Predictions of a model fitted to DFT for possibly hypothetical materials (not simulated directly).

ML-r2SCAN+rVV10 run on TiSi-terminated Ti5Si3(0001)/Rh(001) interface (remark: this method failed a lab check) finished: work of interfacial separation per unit area = 5.47 J/m²